{"formula": "In2Fe3Ni5Pd16", "sg": "Cmmm", "xc": "ML-r2SCAN", "α_V/3 at 300 K [×10⁻⁶ K⁻¹]": 12.7}